# Output of a DFT surrogate for known or invented materials

With ML-r²SCAN with HSE06 band edges, we obtain for a Fe-for-Zn substitution in Cu2ZnSiS4 (copper zinc silicon sulfide) (I-42m) (in the growth that favours it most) (remark: further charges may be stable) a defect formation energy E^f for a mid-gap Fermi level of 0.01 eV.
Calculations on a Cu-for-Al substitution in chalcopyrite silver aluminum telluride (in the growth that favours it most) with ML-r²SCAN+rVV10 with HSE06 band edges (remark: further charges may be stable) yield a defect formation energy E^f for a mid-gap Fermi level of 0.18 eV.
Calculations on a P-for-C substitution in B4C (boron carbide) (Cm) (in the growth that favours it most) with ML-r²SCAN with HSE06 band edges (remark: further charges may be stable) yield a defect formation energy E^f for a mid-gap Fermi level of 2.95 eV.
Calculations on a vacancy on the Zr sublattice in Y2Zr2O5Se2 (I4/mmm) (in the growth that favours it most) with ML-r²SCAN with HSE06 band edges (remark: further charges may be stable) yield a defect formation energy E^f for a mid-gap Fermi level of 3.45 eV.